Estimates, from a fitted model

Columns: ML-estimated formation enthalpy [eV/atom]; ML-estimated thermal conductivity [W/m·K]; ML-estimated bulk modulus [GPa]; ML-estimated linear thermal expansion coefficient [10⁻⁶ K⁻¹]; ML-estimated Hill shear modulus [GPa]
Mo1.56Pt1.44 | -0.29 37 288 6.9 155
Cs2KCCl6 | -1.7 0.47 13.2 39.6 5.8
rubidium scandium yttrium oxide Rb3Sc0.8Y0.2O3 | -2.3 1.1 41.3 21.3 14.7
rubidium titanium iodide Rb2TiI6 | -1.3 0.45 11.9 38.0 5.7
beryllium indium sulfide BeIn2S4 | -0.9 3.1 62 11.3 25.4
K2SiS3 | -1.3 1.3 19.8 27.8 9.1
P0.22Ti0.78N (space group Fm-3m) | -1.4 11 234 9.5 132
Te0.93Se0.07 | -0.02 1.2 20.4 26.5 15.5
Al2CuAu intermetallic | -0.33 56 124 15.2 52
F6K2Ba | -2.8 1.5 31.2 28.4 12.5
Cs1.14K0.86 | -0.04 25 2.34 61.7 0.83
Li2H6HfO6 (space group P-3) | -1.8 1.8 45.0 19.8 27.2
Sc3Pd5 intermetallic | -0.9 32 134 14.1 43.8
KAl(GeO3)2 | -2.4 3.7 83 8.4 49.9
Nb2Ge | -0.47 19 184 8.6 100
europium silicide Eu3Si4 | -0.67 2.4 60 14.3 38.0
Sc3Ir5 | -0.74 15 221 9.0 87
Ni3Pb intermetallic | -0.01 23 144 14.0 53
Sn4S5 | -0.50 1.1 28.6 14.5 18.1
MgNa6SO7 | -2.1 2.1 55 22.9 31.2
rhodium oxide Rh3O4 | -0.9 16 233 6.6 84
Cl4Sb2Se | -0.79 0.58 16.8 28.1 8.1
In2HgO4 | -1.5 6.7 155 7.5 43.0
iron samarium aluminum oxide Fe2.6125Sm0.1375Al0.15O4 | -1.9 6.3 186 9.5 66
Rb4SrTlCl9 | -2.0 0.55 15.8 32.8 7.5
Si4H2O9 | -2.7 4.3 46.7 12.3 41.1
cadmium gallium chloride CdGa2Cl8 | -1.4 0.9 12.5 22.7 6.3
copper arsenide CuAs2 | -0.07 13 83 12.3 40.3
LiBrO3 | -0.74 1.4 30.4 43.2 19.4
silver antimonide Ag2Sb | 0.01 25 73 21.5 20.8
OS | -0.9 4.3 9.1 30.9 6.5
Nb2O2(Ge2O5)(GeO3)2 | -2.2 5.0 105 5.5 65